Values estimated by a neural network for known or invented materials (not first-principles results):

When Br_S in SiSeS [C2/m, no. 12] is calculated with ML-r²SCAN+rVV10 with HSE06 band edges (remark: further charges may be stable), the (+1/0) donor level above the valence band is 1.74 eV.

We ran ML-r2SCAN meta-GGA on rubidium silver indium telluride (RbAgIn₂Te₄) [I-42m, no. 121] and found that its predicted energy gap is 0.61 eV.

When Zn₄Al₂SbAsSe₄ [C2, no. 5] is calculated with ML-r2SCAN meta-GGA, the G-modulus is 31.3 GPa.

We ran ML-r²SCAN+rVV10 on amorphous silicon zinc aluminum oxide (Si₀.₄₄Zn₀.₃₉Al₀.₁₇O₁.₅₂₅) (remark: a learned potential made the glass) and found that its Young's modulus is 80 GPa.